Calculated results with some random noise added

Crystal, System, Functional, Thermodynamic charge transition level (+1/0) from the valence band [eV]
α-GaN, vacancy of Ga next to interstitial H, approximate HSE06, 1.12